Estimates from a network trained on simulations (not first-principles results).

When MnPdIrPt (F-43m) is calculated with ML-r2SCAN, the plasma frequency is 4.06 eV.
We ran ML-r²SCAN with HSE06 band edges on ScNi2 on top of c-BN(110) (remark: this method failed a lab check) and found that its n-type SBH is 2.89 eV.
When K replacing Ba in HfBa2O4 (I4/mmm, #139) (Δμ at the growth limit of lowest defect ΔHf) is calculated with ML-r²SCAN with HSE06 band edges (remark: further charges may be stable), the defect formation energy E^f for a mid-gap Fermi level is -0.59 eV.
When interstitial H in NbS2Br2 (C2/m) is calculated with an ML model of the study of a defect (r²SCAN+rVV10, against HSE06's band edges) (remark: further charges may be stable), the defect formation energy at mid-gap under the most favorable growth conditions is 1.49 eV.
When a neutral vacant Mg site in Ga5Mg6N (R-3c, #167) (magnesium-rich environment) is calculated with ML-r2SCAN, the formation energy E_f is 0.90 eV.
We ran ML-HSE06 on Ni replacing Sb in Al2SrSb2O7 (R32, #155) (remark: further charges may be stable) and found that its (+/0) thermodynamic transition level above the valence band edge is 0.02 eV.
We ran ML-r²SCAN+rVV10 with HSE06 band edges on the Pt(100) [Fm-3m]/Bi2GeO5(100) [Cmc21] interface (remark: this method failed a lab check) and found that its n-type SBH is 1.09 eV.
When the β-Ga1.5Al0.5O3/β-Al0.5In0.25Ga1.25O3 interface, (001) orientation, at the in-plane lattice constant of β-Al0.75In0.25GaO3 is calculated with an ML model of a dielectric-dependent hybrid + SOC (remark: this method failed a lab check), the electron barrier from β-Al0.5Ga1.5O3 into β-Al0.5In0.25Ga1.25O3 is -0.19 eV.